Machine-learning estimates (not calculations):

[ML-r2SCAN+rVV10] tetragonal ScGaZnTe4 (I-4, #82): highest longitudinal phonon frequency at gamma = 264 cm-1
[ML-r2SCAN] hexagonal RbSbN2 (P6_3/mmc, #194): highest longitudinal phonon frequency at gamma = 740 cm-1
[ML-r2SCAN] Li3GdV2O8 (P21/m): highest longitudinal phonon frequency at gamma = 973 cm-1
[ML-r2SCAN] Cs3Li2MgPSeS (P4/nmm): highest longitudinal phonon frequency at gamma = 385 cm-1
[ML-r2SCAN+rVV10] PuBr2Cl2 (C2/m): highest longitudinal phonon frequency at gamma = 292 cm-1
[ML-r2SCAN] monoclinic MgH2Mo2O8 (P2_1/c, #14): highest longitudinal phonon frequency at gamma = 3383 cm-1
[ML-r2SCAN+rVV10] rhombohedral SnK4Br6 (R-3c, #167): highest longitudinal phonon frequency at gamma = 170 cm-1
[ML-r2SCAN+rVV10] rhombohedral PbGa2Tl6Na9I21 (R3, #146): highest longitudinal phonon frequency at gamma = 175 cm-1
[ML-r2SCAN] Ag3ScSe3 (R-3): highest longitudinal phonon frequency at gamma = 254 cm-1
[ML-r2SCAN+rVV10] RbPdVS4 (I4/mcm): highest longitudinal phonon frequency at gamma = 517 cm-1
[ML-r2SCAN+U] MnFe3F12 (C2/c): highest longitudinal phonon frequency at gamma = 691 cm-1
[ML-r2SCAN+rVV10] orthorhombic MgNa2SiSe4 (Fddd, #70): highest longitudinal phonon frequency at gamma = 457 cm-1